Estimates, from a fitted model

Each compound, then its ML-estimated refractive index n
Te0.8S0.2, 4.58
RbCaBe2B2BrO6, 1.62
Sc2N3, 2.76
cubic Rb2Zn2S3O12 [P213, #198], 1.56
Fe2MgCa2O6, 2.12
MnH4S2O2, 1.86
trigonal Fe0.595Co0.105Mg0.2Mn0.1O2H2 [P-3m1, #164], 1.75
CoNa3VCO7, 1.76
Cs2Sr2S3O12, 1.56
Ca5Ga2Si3Ir2O18, 1.85
MoAg2SeO6, 2.11
Ag3Cl6Dy, 1.86
tetragonal RbBC4O4 [I41/a, #88], 1.65
YbIO, 2.17
CaNaF3, 1.37
Bi4Sb2W2SO16, 2.39
Al2SiO4.09F1.8H0.2, 1.59
LiHo0.01Lu0.99F4, 1.47
Mg2.1Zn0.9Bi2, 4.25
ReHO4, 1.83
Na2Mg2Cr3O12, 1.90
AsH4BaF3, 1.68
Cd(NH3)2F2, 1.51
CaS4SiSr, 2.12